1. Lu3TaO7 (Amm2, #38), temperature: 300 K: ML-DFT (r2SCAN) lattice thermal conductivity at a grain size of 100 nm 2.2 W/m-K
2. NiAu3 (P4/nmm): ML-DFT (r2SCAN) absorptive part of the interband relative permittivity at 1.5 eV 22
3. Mg4NiIr (P4/mmm, #123): ML-DFT (r2SCAN) Poisson's ratio ν 0.23
4. Ba2Na3Mg4P5 (P-4), at 300 K: ML-DFT (r2SCAN) percentage of κ_lat carried by phonon coherences 17